Estimated by a model fitted to DFT

With ML-HSE06, we obtain for Zn<sub>Si</sub>-S<sub>O</sub> in low quartz (SiO<sub>2</sub>) a binding energy of the complex ((S<sub>O</sub>-Zn<sub>Si</sub>)<sup>-1</sup> formed from S<sub>O</sub><sup>0</sup> + Zn<sub>Si</sub><sup>-1</sup>, energy cost of separating the pair) of 2.37 eV. Calculations on Ta on Hf's site next to W on Hf's site in monoclinic HfO2 (P21/c) with estimated HSE06 yield a binding energy of the complex ((Ta<sub>Hf</sub>-W<sub>Hf</sub>)<sup>-1</sup> formed from Ta<sub>Hf</sub><sup>0</sup> + W<sub>Hf</sub><sup>-1</sup>, energy cost of separating the pair) of 0.17 eV. Calculations on Li<sub>i</sub>-Cl<sub>S</sub> in 2H-WS<sub>2</sub> (P6<sub>3</sub>/mmc, No. 194) with ML-estimated HSE06 yield a binding energy of the complex (neutral defects, energy cost of separating the pair) of 0.07 eV. With surrogate HSE06, we obtain for O<sub>i</sub>-Sn<sub>Al</sub> in α-Al<sub>2</sub>O<sub>3</sub> (R-3c, No. 167) a binding energy of the complex (neutral defects, energy cost of separating the pair) of 2.04 eV. With surrogate HSE06, we obtain for S<sub>O</sub>-Al<sub>Sn</sub> in rutile SnO<sub>2</sub> (P4<sub>2</sub>/mnm, No. 136) (remark: shallow levels aren't counted) an ε(−1/+1) − E<sub>v</sub> of 1.91 eV. With ML-HSE06, we obtain for Cl on Si's site next to interstitial Ni in 4H-SiC (P63mc) a binding energy of the complex ((Cl<sub>Si</sub>-Ni<sub>i</sub>)<sup>+1</sup> formed from Cl<sub>Si</sub><sup>+1</sup> + Ni<sub>i</sub><sup>0</sup>, energy cost of separating the pair) of 1.09 eV. Calculations on Na<sub>Ga</sub>-N<sub>O</sub> in ZnGaInO<sub>4</sub> (P2/m, No. 10) (ordered arrangement of the alloy atoms) with estimated HSE06 yield a binding energy of the complex ((N<sub>O</sub>-Na<sub>Ga</sub>)<sup>+2</sup> formed from N<sub>O</sub><sup>+4</sup> + Na<sub>Ga</sub><sup>-2</sup>, energy cost of separating the pair) of 3.44 eV. Calculations on Se<sub>O</sub>-Hf<sub>In</sub> in bixbyite In<sub>2</sub>O<sub>3</sub> (Ia-3, No. 206) with ML-estimated HSE06 (remark: shallow levels aren't counted) yield an ε(+1/+3) − E<sub>v</sub> of 1.01 eV. Calculations on Se<sub>O</sub>-K<sub>Al</sub> in rhombohedral AlLaO<sub>3</sub> (R-3c, No. 167) with ML-predicted HSE06 (remark: shallow levels aren't counted) yield an ε(+4/+5) − E<sub>v</sub> of 0.17 eV. Calculations on Ta interstitial migration in GaP (q = +2) with ML-predicted r2SCAN yield a migration barrier of 1.88 eV. With estimated HSE06, we obtain for Li<sub>i</sub>-Br<sub>Si</sub> in Si a binding energy of the complex ((Br<sub>Si</sub>-Li<sub>i</sub>)<sup>0</sup> formed from Br<sub>Si</sub><sup>0</sup> + Li<sub>i</sub><sup>+1</sup> + e⁻, energy cost of separating the pair) of 0.82 eV. With ML-estimated HSE06, we obtain for Ga<sub>Ge</sub>-Ga<sub>Ge</sub> in rutile GeO<sub>2</sub> (P4<sub>2</sub>/mnm, No. 136) (remark: shallow levels aren't counted) an ε(−1/0) − E<sub>v</sub> of 0.66 eV. With surrogate HSE06, we obtain for Si<sub>Zr</sub>-S<sub>O</sub> in monoclinic ZrO<sub>2</sub> a binding energy of the complex ((S<sub>O</sub>-Si<sub>Zr</sub>)<sup>+2</sup> formed from S<sub>O</sub><sup>+2</sup> + Si<sub>Zr</sub><sup>0</sup>, energy cost of separating the pair) of 1.89 eV. Calculations on Cl<sub>i</sub>-W<sub>Ga</sub> in GaN with ML-HSE06 (remark: shallow levels aren't counted) yield an ε(−1/0) − E<sub>v</sub> of 3.19 eV. Calculations on P<sub>Si</sub>-Ba<sub>Si</sub> in sinoite (Si<sub>2</sub>N<sub>2</sub>O) with ML-predicted HSE06 yield a binding energy of the complex (neutral defects, energy cost of separating the pair) of 4.85 eV. Calculations on the Ta–vacancy pair moving on the Ga sublattice in Ga<sub>2</sub>O<sub>3</sub> (C2/m, No. 12) (β-phase, q = -3) with surrogate r2SCAN yield a migration barrier of 2.5 eV. Calculations on the Se–vacancy pair moving on the Ge sublattice in Ge (q = 0) with surrogate r2SCAN yield a migration barrier of 1.41 eV. With ML-estimated HSE06, we obtain for Ca on Hf's site next to a vacancy of Hf in HfZrO4 (Pc) (an ordered alloy) a binding energy of the complex (Fermi level at the host's own trapped hole's level, energy cost of separating the pair) of 1.38 eV. Calculations on Ti<sub>Hf</sub>-In<sub>Si</sub> in HfSiO<sub>4</sub> (I4<sub>1</sub>/amd, No. 141) with ML-HSE06 (remark: shallow levels aren't counted) yield an ε(−1/0) − E<sub>v</sub> of 0.85 eV. With ML-predicted HSE06, we obtain for Ni<sub>C</sub>-Cd<sub>C</sub> in cubic diamond (C) (remark: shallow levels aren't counted) an ε(−2/−1) − E<sub>v</sub> of 3.78 eV. With ML-estimated HSE06, we obtain for Mn<sub>Ti</sub>-Mg<sub>Ti</sub> in rutile (TiO<sub>2</sub>) (remark: shallow levels aren't counted) an ε(−2/−1) − E<sub>v</sub> of 0.92 eV. Calculations on B on Si's site next to interstitial C in zinc-blende SiGe (F-43m) (an ordered alloy) with estimated HSE06 (remark: shallow levels aren't counted) yield an ε(−1/0) − E<sub>v</sub> of 0.67 eV. With estimated HSE06, we obtain for Ni<sub>i</sub>-Mn<sub>La</sub> in A-type La<sub>2</sub>O<sub>3</sub> a binding energy of the complex ((Mn<sub>La</sub>-Ni<sub>i</sub>)<sup>-1</sup> formed from Mn<sub>La</sub><sup>-1</sup> + Ni<sub>i</sub><sup>0</sup>, energy cost of separating the pair) of 0.91 eV. With ML-estimated HSE06, we obtain for Be<sub>O</sub>-Ba<sub>Be</sub> in α-BeO (remark: shallow levels aren't counted) an ε(−3/−2) − E<sub>v</sub> of 8.17 eV.